Estimated by a model fitted to DFT

ML-HSE06 gives Al on C's site next to Pt on C's site in 4H-SiC [P63mc] an E_bind (positive if bound) for (Al_C-Pt_C)^{2-} from Al_C^{1-} + Pt_C^{1-} of 0.12 eV.